Estimated by a model fitted to DFT

SiC in P63mc, Mg migration by the vacancy mechanism, 4H, on Si's site, paired with a vacancy of Si, charge -1 / ML-DFT (r2SCAN) / migration barrier 4.1 eV
Al2O3 in R-3c, migration of the rhenium interstitial, corundum, charge state +1 / ML-estimated DFT (r2SCAN) / migration barrier 3.32 eV
TiO2 in P4_2/mnm, fluorine–vacancy pair moving on the oxygen sublattice, rutile, charge state +3 / ML-DFT (r2SCAN) / migration barrier 0.92 eV
Si, migration of the carbon interstitial, charge state +2 / ML-predicted DFT (r2SCAN) / migration barrier 0.78 eV
GaN, migration of the cobalt interstitial, charge state +3 / estimated DFT (r2SCAN) / migration barrier 1.87 eV
La2O3 in P-3m1, barium–vacancy pair moving on the lanthanum sublattice, hexagonal, charge state -4 / estimated DFT (r2SCAN) / migration barrier 1.89 eV
ordered In0.5Ga0.5As in P-4m2, migration of the palladium interstitial, ordered zinc-blende, charge state +2 / surrogate DFT (r2SCAN) / migration barrier 0.48 eV
Cu2O in Pn-3m, migration of the boron interstitial, cuprite, charge state +3 / surrogate DFT (r2SCAN) / migration barrier 0.89 eV
Sc2O3 in Ia-3, migration of the iron interstitial, bixbyite, charge state 0 / ML-estimated hybrid DFT (HSE06) / migration barrier 0.95 eV
WSe2 in P6_3/mmc, migration of the gallium interstitial, bulk 2H, charge state +1 / ML-hybrid DFT (HSE06) / migration barrier 1.38 eV
TaN in P-6m2, scandium–vacancy pair moving on the tantalum sublattice, WC-type / ML-estimated DFT (r2SCAN) / migration barrier 3.57 eV
InP in F-43m, Cl migration by the vacancy mechanism, zinc-blende, on P's site, paired with a vacancy of P, charge +3 / ML-hybrid DFT (HSE06) / migration barrier 2.31 eV
GeO2 in P4_2/mnm, migration of the arsenic interstitial, rutile, charge state -1 / ML-predicted DFT (r2SCAN) / migration barrier 0.96 eV
SnO2 in P42/mnm, Ge migration by the vacancy mechanism, rutile, on Sn's site, paired with a vacancy of Sn, charge -4 / ML-predicted hybrid DFT (HSE06) / migration barrier 2.61 eV
AlAs, barium–vacancy pair moving on the aluminum sublattice, charge state -4 / ML-predicted DFT (r2SCAN) / migration barrier 2.35 eV
MgO in Fm-3m, Co migration by the interstitial mechanism, rock-salt, charge +2 / surrogate DFT (r2SCAN) / migration barrier 0.59 eV
Ga2O3 in C2/m, silicon–vacancy pair moving on the oxygen sublattice, β-phase, charge state -2 / ML-DFT (r2SCAN) / migration barrier 3.78 eV
CaF2 in Fm-3m, Pd migration by the interstitial mechanism, fluorite-type, charge +1 / ML-predicted DFT (r2SCAN) / migration barrier 1.62 eV
CdTe in F-43m, Zr migration by the interstitial mechanism, zinc-blende, charge +4 / ML-DFT (r2SCAN) / migration barrier 1.55 eV
HfSiO4 in I4_1/amd, migration of the tantalum interstitial, zircon-type, charge state +1 / estimated DFT (r2SCAN) / migration barrier 0.7 eV
LaAlO3 in R-3c, Sb migration by the interstitial mechanism, rhombohedral, charge +5 / surrogate DFT (r2SCAN) / migration barrier 3 eV
ZrO2 in P4_2/nmc, migration of the platinum interstitial, tetragonal, charge state 0 / ML-predicted DFT (r2SCAN) / migration barrier 1.52 eV
Si2N2O in Cmc2_1, migration of the platinum interstitial, orthorhombic, charge state +2 / ML-predicted DFT (r2SCAN) / migration barrier 0.97 eV
Y2O3 in Ia-3, migration of the argon interstitial, bixbyite, charge state -2 / ML-estimated DFT (r2SCAN) / migration barrier 1.53 eV